Rough figures, taken from calculations and perturbed at random.

We consider B hopping between interstitial positions in wurtzite gallium(III) nitride (P6_3mc, No. 186, 1+ charge state), for which the approximate r2SCAN meta-GGA E_mig within the (0 0 1) plane is 1.44 eV.
Note on Cu migration by the interstitial mechanism in SnO (P4/nmm, tetragonal, charge +1): E_mig within the (0 0 1) plane with approximate r2SCAN meta-GGA is about 0.66 eV.
With exchange and correlation described by approximate HSE06 hybrid DFT, the migration barrier in all three dimensions for N hopping between interstitial positions in zinc-blende boron monoarsenide (F-43m, No. 216, 1+ charge state) is about 1.22 eV.
The short answer is that the approximate r2SCAN meta-GGA migration barrier in all three dimensions for Zr hopping between interstitial positions in zinc-blende boron nitride (F-43m, No. 216, 4+ charge state) (remark: In r2SCAN a form with the displaced host atom further from the guest, or the host further rearranged, lies up to 0.6 eV below the lowest compact form) is 3.92 eV.
With exchange and correlation described by approximate r2SCAN meta-GGA, the E_mig within the (0 0 1) plane for vacancy-assisted diffusion of substitutional B on Si sites in 4H-carborundum (P6_3mc, No. 186, neutral charge state, unpaired electrons: 1) is 6.8 eV.
The approximate r2SCAN meta-GGA number for the migration barrier along [0 1 0] of Ge hopping between interstitial positions in orthorhombic yttrium trifluoride (Pnma, No. 62, neutral charge state) is 0.82 eV.
The approximate r2SCAN meta-GGA functional places the migration barrier along [0 0 1] for K migration by the interstitial mechanism in SnO2 (P42/mnm, rutile, charge +1) at about 0.31 eV.
The approximate HSE06 hybrid DFT functional places the migration barrier in all three dimensions for Ge hopping between interstitial positions in zinc-blende boron monoarsenide (F-43m, No. 216, 2+ charge state) (remark: In r2SCAN a form with the displaced host atom further from the guest, or the host further rearranged, lies up to 0.7 eV below the lowest compact form) at 1.28 eV.
Turning to C hopping between interstitial positions in zinc-blende gallium(III) antimonide (F-43m, No. 216, neutral charge state), the approximate r2SCAN meta-GGA migration barrier in all three dimensions amounts to about 1.02 eV.
For Na migration by the interstitial mechanism in Al2O3 (R-3c, corundum, charge +1), the approximate r2SCAN meta-GGA E_mig within the (0 0 1) plane is about 2.32 eV.
As for vacancy-assisted diffusion of substitutional B on Si sites in diamond-cubic elemental silicon (Fd-3m, No. 227, 1- charge state, unpaired electrons: 2), the migration barrier in all three dimensions with approximate HSE06 hybrid DFT comes out at about 2.95 eV.
Density functional theory with approximate r2SCAN meta-GGA puts the migration barrier along [0 1 0] for H hopping between interstitial positions in β-gallia (C2/m, No. 12, 1+ charge state) at about 0.36 eV.
The approximate r2SCAN meta-GGA number for the E_mig within the (0 0 1) plane of Au hopping between interstitial positions in bulk 2H-molybdenum(IV) sulfide (P6_3/mmc, No. 194, 1+ charge state) (remark: r2SCAN's barrier changed by -0.11 eV from the smaller supercell to the larger, so it may not be converged in the cell's size) is 0.53 eV.
The approximate r2SCAN meta-GGA result for the migration barrier in all three dimensions of Cu migration by the interstitial mechanism in Si (Fd-3m, diamond-cubic, charge 0, unpaired electrons: 1) (remark: At the lowest form or the saddle a carrier is only weakly bound, and spreads over much of the supercell) is 0.62 eV.
We consider Pt hopping between interstitial positions in zinc-blende ZnTe (F-43m, No. 216, neutral charge state), for which the approximate r2SCAN meta-GGA migration barrier in all three dimensions is 0.28 eV.
Applied to Li hopping between interstitial positions in α-quartz silicon dioxide (P3_221, No. 154, 1+ charge state), approximate r2SCAN meta-GGA gives the migration barrier along [0 0 1] as about 0.18 eV.
For vacancy-assisted diffusion of substitutional Ca on Cd sites in zinc-blende cadmium(II) telluride (F-43m, No. 216, 2- charge state), the approximate HSE06 hybrid DFT migration barrier in all three dimensions is 1.46 eV.
